Estimated by a model fitted to DFT

crystal, functional, remark, work of separation [J/m²]
Li₂AgSb(110) on a lanthanum rhodate (001) substrate, ML-predicted r2SCAN+rVV10, -, 1.68
HoHg(110) on a ferroelectric orthorhombic hafnium oxide (100) substrate, ML-predicted r2SCAN+rVV10, this method failed a lab check: work of separation, 1.86
titanium monosilicide (110) on a zirconium carbide (100) substrate, ML-predicted r2SCAN+rVV10, -, 2.3
rhombohedral indium monoselenide (0001) on a uranyl fluoride (0001) substrate, ML-predicted r2SCAN+rVV10, -, 0.23
VFeSb(110) on a nickel ferrite (100) [spinel (110)] substrate, ML-predicted r2SCAN+rVV10, -, 2.82
Ti₂InN(0001) on a VRh₃(111) substrate, ML-predicted r2SCAN+rVV10, -, 5.5
F-43m CdS(110) on Cmc21 Bi2GeO5(100), ML-predicted r2SCAN+rVV10, -, 0.63
sodium selenide (110) on a Ca₃BiN(110) substrate, ML-predicted r2SCAN+rVV10, -, 0.7